Estimated by a model fitted to DFT

Compound	System	Method	Binding energy for Be_Hf(+1) + Si_Hf(+1) → Be_Hf–Si_Hf(+2) [eV]
polar orthorhombic HfO2	nearest-neighbour pair of Be at a site normally held by Hf and Si occupying one Hf site	estimated HSE06	0.98